At the ML-r²SCAN level, orthorhombic BeMgTe2 (100) (space group Pmc2_1, orthorhombic) shows a γ_surf of 0.32 J/m².
According to ML-r²SCAN, monoclinic Ge2PbPt4Sn (30-1) (space group P2_1, monoclinic) has a γ_surf of 0.89 J/m².
At the ML-r2SCAN+rVV10 level, monoclinic InSbTe4 (001) (space group C2/m, monoclinic) shows a γ_surf of 0.22 J/m².
At the ML-r2SCAN+rVV10 level, monoclinic Ba3BiC4Cs4F3O12Se (010) (space group Pm, monoclinic) shows a γ_surf of 0.38 J/m².